Rough figures, taken from calculations and perturbed at random

alumina (#12), interstitial platinum diffusion, θ-phase, q=0 by approximate HSE06 => migration barrier height along [0 1 0] 0.51 eV
boron nitride (#194), interstitial lithium diffusion, hexagonal, q=+1 by approximate HSE06 => migration barrier in the (0 0 1) plane 0.16 eV
titanium dioxide (#141), interstitial silicon diffusion, anatase, q=+4 by approximate r2SCAN => migration barrier for 3D percolation 2.66 eV